Estimates for ideal, clean interfaces

Task: estimate the ML-predicted r2SCAN+rVV10 result for I-42d CuInSe2(110) on I41/a CaWO4(112).
Answer: work of separation 0.39 J/m²

Task: estimate the ML-predicted r2SCAN+rVV10 result for a cubic nickel monoaluminide (110)/cubic Co2MnSi(111) junction.
Answer: work of separation 3.47 J/m²

Q: What does ML-predicted r2SCAN+rVV10 give for a cubic yttrium antimonide (100)/cubic PtIn2(110) junction?
A: The work of separation is 1.17 J/m².

Task: estimate the ML-predicted r2SCAN+rVV10 result for an orthorhombic copper germanium telluride (010)/orthorhombic ditungsten carbide (111) junction.
Answer: work of separation 2.3 J/m²

Q: What does ML-predicted r2SCAN+rVV10 give for Fm-3m Cu(110) on I41/amd Sn(100)?
A: The work of separation is 2.25 J/m².

Task: estimate the ML-predicted r2SCAN+rVV10 result for a cubic ThRh3(110)/rhombohedral copper aluminum oxide (01-12) junction (remark: this method failed a lab check: work of separation).
Answer: work of separation 1.83 J/m²

Task: estimate the ML-predicted r2SCAN+rVV10 result for a hexagonal Ta2GaC(0001)/trigonal CaO2H2(0001) junction (remark: this method failed a lab check: work of separation).
Answer: work of separation 0.55 J/m²

Q: What does ML-predicted r2SCAN+rVV10 give for a cubic iron disulfide (100)/cubic potassium bromide (100) junction?
A: The work of separation is 0.25 J/m².

Task: estimate the ML-predicted r2SCAN+rVV10 result for P42/mnm Ti2N(110) on Pm-3m CsHgF3(100) (remark: this method failed a lab check: work of separation).
Answer: work of separation 4.83 J/m²

Task: estimate the ML-predicted r2SCAN+rVV10 result for a cubic iron(110)/cubic silver(100) junction.
Answer: work of separation 2.83 J/m²

Q: What does ML-predicted r2SCAN+rVV10 give for an orthorhombic Pd2B(010)/trigonal silica(10-10) junction (remark: this method failed a lab check: work of separation)?
A: The work of separation is 2.13 J/m².

Task: estimate the ML-predicted r2SCAN+rVV10 result for Pmmn CuTe(001) on C2/m As2Te3(100) (remark: this method failed a lab check: work of separation).
Answer: work of separation 0.28 J/m²